These calculated values have been blurred a little, so none is exact.

Checked the approximate r²SCAN lowest total energy found for defects 3.85 Å apart minus that of the nearest pair in the +1 charge state for Y on Al's site next to Zr on Al's site in α-Al2O3 (R-3c) and got about 0.6 eV.
[approximate r²SCAN] The lowest total energy found for defects 4.83 Å apart minus that of the nearest pair in the 0 charge state for F on the O site complexed with N on the O site in ferroelectric orthorhombic HfO₂ is 0.07 eV.
Turning to Sb on Sn's site next to a vacancy of O in rutile SnO2 (P42/mnm), the approximate r²SCAN lowest total energy found for defects 4.83 Å apart minus that of the nearest pair in the +3 charge state amounts to -0.5 eV.
Evaluating the lowest total energy found for defects 3.73 Å apart minus that of the nearest pair in the +3 charge state for In on the Ga site complexed with a vacant N site in alpha-GaN with approximate r²SCAN gives -0.01 eV.
Q: What is the approximate r²SCAN lowest total energy found for defects 3.58 Å apart minus that of the nearest pair in the -1 charge state for C on N's site next to Ti on Si's site in β-Si3N4 (P63/m)? A: 0.16 eV.
